BaMgTe4Se8 [Pmmn, No. 59] by ML-r2SCAN+rVV10 → vib. free energy (100 K) 13.4 meV/atom
Ir3B7 [Im-3m, No. 229] by ML-DFT (r2SCAN) → vib. free energy (100 K) 79.7 meV/atom
LaTeI [I41md] by ML-DFT (r2SCAN) → vib. free energy (100 K) 5.0 meV/atom
Li2ZnSnTe4 [I-4, No. 82] by ML-r2SCAN+rVV10 → vib. free energy (100 K) 20.9 meV/atom
MgCoCr4O8 [Cm, No. 8] by ML-r2SCAN+U → vib. free energy (100 K) 76.2 meV/atom
MgSn2Sb2 [P1] by ML-r2SCAN+rVV10 → vib. free energy (100 K) 14.2 meV/atom
Sc2S3 [P21/m] by ML-DFT (r2SCAN) → vib. free energy (100 K) 40.3 meV/atom
Cs2PdBi2 [Cmcm, No. 63] by ML-r2SCAN+rVV10 → vib. free energy (100 K) -3.6 meV/atom
Zn5W2O10 [C2221] by ML-DFT (r2SCAN) → vib. free energy (100 K) 60.5 meV/atom
CaNbO3 [Pnma, No. 62] by ML-DFT (r2SCAN) → vib. free energy (100 K) 59.3 meV/atom
Mo(AsF3)2(AsF6)2 [P21/c] by ML-r2SCAN+U+rVV10 → vib. free energy (100 K) 51.6 meV/atom
WVP [Pnma] by ML-DFT (r2SCAN) → vib. free energy (100 K) 44.0 meV/atom